Estimates for ideal, clean interfaces

LaZn(111)/YAg(110) was studied in ML-estimated r2SCAN+rVV10, where its work per unit area to separate the interface into two free surfaces equals 1.9 J/m².
the W(110)/corundum-type Ga2O3(11−20) interface was studied in ML-estimated r2SCAN+rVV10 (remark: this method failed a lab check: a work of adhesion's change between two substrates), where its reversible work per unit area to separate the interface into two free surfaces equals 2.6 J/m².
R-3c Zr3O(0001) on Fm-3m Na2Te(110) was studied in ML-estimated r2SCAN+rVV10 (remark: this method failed a lab check: work of separation), where its work per unit area to separate the interface into two free surfaces equals 1.1 J/m².
Within ML-estimated r2SCAN+rVV10, MoP2(111)/Pt2Ge(10-11) is found to have a work per unit area to separate the interface into two free surfaces of 2.8 J/m².
Nb3Si2(110)/GaF3(01-12) was studied in ML-estimated r2SCAN+rVV10 (remark: this method failed a lab check: work of separation), where its work per unit area to separate the interface into two free surfaces equals 1.9 J/m².
the CuPd(110)/rutile-type TiO2(100) interface was studied in ML-estimated r2SCAN+rVV10 (remark: this method failed a lab check: a work of adhesion's change between two substrates), where its reversible work per unit area to separate the interface into two free surfaces equals 0.8 J/m².
Within ML-estimated r2SCAN+rVV10, Ag(100)/IrF3(10-14) (remark: this method failed a lab check: work of separation) is found to have a work per unit area to separate the interface into two free surfaces of 2.2 J/m².
Within ML-estimated r2SCAN+rVV10, the Al(001)/NaF(001) interface (remark: this method failed a lab check: a work of adhesion's change between two substrates) is found to have a reversible work per unit area to separate the interface into two free surfaces of 0.3 J/m².
Within ML-estimated r2SCAN+rVV10, Y2C3(100)/CoGa(110) is found to have a work per unit area to separate the interface into two free surfaces of 2.2 J/m².
Within ML-estimated r2SCAN+rVV10, Pm-3m HoRh(110) on Im-3m Fe(110) is found to have a work per unit area to separate the interface into two free surfaces of 3.5 J/m².
Within ML-estimated r2SCAN+rVV10, YIr2(110)/BaZrO3(110) (remark: this method failed a lab check: work of separation) is found to have a work per unit area to separate the interface into two free surfaces of 1.8 J/m².
Fm-3m Cu(100) on C2/m CuNbO3(110) was studied in ML-estimated r2SCAN+rVV10 (remark: this method failed a lab check: work of separation), where its work per unit area to separate the interface into two free surfaces equals 1.2 J/m².
Within ML-estimated r2SCAN+rVV10, Fm-3m Pd(100) on I-4 ZnAl2Se4(100) (remark: this method failed a lab check: work of separation) is found to have a work per unit area to separate the interface into two free surfaces of 1.9 J/m².
Within ML-estimated r2SCAN+rVV10, Pt2Si(112)/RhSi(110) is found to have a work per unit area to separate the interface into two free surfaces of 2.8 J/m².
Pm-3m TmMg(110) on Fm-3m Cu(100) was studied in ML-estimated r2SCAN+rVV10, where its work per unit area to separate the interface into two free surfaces equals 3 J/m².
Within ML-estimated r2SCAN+rVV10, Cu2ZnSnS4(100)/CaZnF4(001) is found to have a work per unit area to separate the interface into two free surfaces of 0.5 J/m².
V2GaC(10-10)/GdSb(100) was studied in ML-estimated r2SCAN+rVV10, where its work per unit area to separate the interface into two free surfaces equals 1.7 J/m².
Within ML-estimated r2SCAN+rVV10, Zr2Ni(110)/Pd13Te3(111) is found to have a work per unit area to separate the interface into two free surfaces of 4.5 J/m².
Within ML-estimated r2SCAN+rVV10, LiTl(111)/Nb4AlC3(0001) is found to have a work per unit area to separate the interface into two free surfaces of 2.5 J/m².
P63/mmc Zr3Al3C5(0001) on I-42d CuInSe2(101) was studied in ML-estimated r2SCAN+rVV10 (remark: this method failed a lab check: work of separation), where its work per unit area to separate the interface into two free surfaces equals 1.8 J/m².
Within ML-estimated r2SCAN+rVV10, Ti3Al(20-21)/SrMg(111) is found to have a work per unit area to separate the interface into two free surfaces of 2.1 J/m².
Within ML-estimated r2SCAN+rVV10, VTc(100)/SrGa4(103) is found to have a work per unit area to separate the interface into two free surfaces of 3.5 J/m².
HfW2(111)/LaMg2(111) was studied in ML-estimated r2SCAN+rVV10, where its work per unit area to separate the interface into two free surfaces equals 3.6 J/m².
Within ML-estimated r2SCAN+rVV10, Fddd TiGe2(111) on Cmcm YSi(010) is found to have a work per unit area to separate the interface into two free surfaces of 2.1 J/m².